# Surrogate-model predictions for real and hypothetical materials

Task: estimate the ML-r2SCAN+rVV10 result for amorphous Mg₀.₂₂Ge₀.₁₂Te₀.₁Se₀.₅₆ (remark: a learned potential made the glass).
Answer: formation energy -0.56 eV per atom

Q: What does ML-r2SCAN+rVV10 give for NaHf₈BeTe₄ (sodium hafnium beryllium telluride) in I4̄?
A: The formation energy from the elements is -0.49 eV per atom.

Q: What does ML-DFT (r2SCAN) give for the (101) surface of CuAlAs₂ (copper aluminum arsenide) in P4̄2₁m?
A: The ionization potential is 4.97 eV.

Task: estimate the ML-DFT (r2SCAN) result for SrAu2S2 in I41/amd (at 300 K).
Answer: lattice thermal conductivity κ_pure of isotopically pure material 1.61 W/mK

Task: estimate the ML-HSE06 + SOC result for the GaSb₀.₅₆₂₅As₀.₄₃₇₅–In₀.₀₆₂₅Al₀.₆₂₅Ga₀.₃₁₂₅As₀.₄₃₇₅Sb₀.₅₆₂₅ heterointerface on In₀.₇₅Al₀.₂₅As(001) (remark: this method failed a lab check).
Answer: conduction band offset (In₀.₀₆₂₅Al₀.₆₂₅Ga₀.₃₁₂₅As₀.₄₃₇₅Sb₀.₅₆₂₅ relative to GaAs₀.₄₃₇₅Sb₀.₅₆₂₅) 0.58 eV

Q: What does ML-r2SCAN+D4 give for KLuMg6S8 in P-4m2?
A: The bulk modulus B is 53 GPa.

Q: What does ML-DFT (r2SCAN) give for C₂H₈I₃NSn in Pna2₁ (calculated at 300 K)?
A: The lattice thermal conductivity κ_pure of isotopically pure material is 0.58 W/mK.

Task: estimate the ML-DFT (r2SCAN) result for CaLa4ZrCu2HgS12 in P-1 (temperature: 300).
Answer: κL (avg., isotopically pure, 300 K, r2SCAN-BTE) 0.88 W/mK